Estimated by a model fitted to DFT

| Compound | Theory | Remark | Work of separation [J/m²] |
|---|---|---|---|
| V3Sn(100)/K2PtCl6(100) | estimated r2SCAN+rVV10 | this method failed a lab check: work of separation | 1.76 |
| InGaP2(112) [zincblende (110)]/RbTmO2(10-11) | estimated r2SCAN+rVV10 | - | 0.78 |